Q: What does ML-r²SCAN give for Sr2InTaO6 (C2/m) (remark: without LO-TO splitting)?
A: The ω_max(Γ) is 827 cm-1.

Task: estimate the ML-r²SCAN+rVV10 result for In20Ca15Te65 glass (at.%) (remark: a learned potential made the glass).
Answer: elastic modulus (E) 26 GPa